Estimated by a model fitted to DFT

formula	symmetry	system	theory	remark	result
alpha-quartz SiO2	-	V(O)–Lu(Si) complex	ML-estimated HSE	-	binding energy (positive if they attract) (Lu_Si(-1) + v_O(0) → Lu_Si–v_O(-1)) 0.7 eV
3C-SiC	-	Cr(i)–Ru(Si) complex	ML-estimated HSE	shallow levels aren't counted	transition level above valence band (+2/+1) 0.99 eV
alpha-Al2O3	-	Mg(Al)–Li(Al) complex	estimated HSE	-	binding energy (positive if they attract) (Li_Al(+1) + Mg_Al(+1) → Li_Al–Mg_Al(+2)) 0.56 eV
O2 Zr1	P2_1/c, monoclinic	V(Zr)-mediated Ca(Zr) diffusion, monoclinic, net charge -6	ML-estimated r²SCAN	-	migration barrier 2.32 eV
polar orthorhombic HfO2	Pca2_1, orthorhombic	Fe(i)–C(O) complex	ML-predicted HSE	-	binding energy (positive if they attract) (C_O(-2) + Fe_i(-2) → C_O–Fe_i(-4)) 0.05 eV
diamond cubic Si	Fd-3m, cubic	Au(Si)–Ag(Si) complex	ML-estimated HSE	shallow levels aren't counted	transition level below conduction band (+1/0) 1.05 eV
2H-MoS2	P6_3/mmc, hexagonal	Ta(Mo)–B(Mo) complex	ML-HSE	-	binding energy (positive if they attract) (between neutral defects) 0.42 eV
La2 O3	P-3m1, trigonal	Nb(i) migration, hexagonal, doubly positive	ML-predicted r²SCAN	-	migration barrier 1.8 eV
wurtzite GaN	P6_3mc, hexagonal	P(Ga)–Hf(Ga) complex	estimated HSE	-	binding energy (positive if they attract) (between neutral defects) 0.61 eV
diamond-cubic Ge	Fd-3m, cubic	Si(Ge)–Ag(Ge) complex	estimated HSE	shallow levels aren't counted	transition level above valence band (-1/-2) 0.59 eV
rutile GeO2	-	P(Ge)–As(O) complex	estimated HSE	-	binding energy (positive if they attract) (As_O(0) + P_Ge(+1) → As_O–P_Ge(+1)) 0.58 eV
Ga1 P1	F-43m, cubic	V(Ga)-mediated Ta(Ga) diffusion, zinc-blende, singly negative	ML-estimated HSE	-	migration barrier 2.3 eV
Hf1 O4 Zr1	Pc, monoclinic	Ca(Hf)–Be(Hf) complex, long-range-ordered alloy	surrogate HSE	-	binding energy (positive if they attract) (between neutral defects) 1.76 eV
wurtzite ZnO	P63mc	Fe on Zn's site next to interstitial H	estimated HSE	shallow levels aren't counted	transition level below conduction band (+2/+1) 1.5 eV